These calculated values have been blurred a little, so none is exact

approximate HSE06 gives a F–Ti defect pair (F<sub>i</sub>–Ti<sub>Si</sub>) in 4H-CSi a binding energy (positive if they attract) (between neutral defects) of 0.91 eV.
approximate HSE06 predicts that In on Ge's site next to Si on Ge's site in diamond-cubic Ge (Fd-3m) has a binding energy (positive if they attract) (In_Ge(-1) + Si_Ge(0) → In_Ge–Si_Ge(-1)) of -0.14 eV.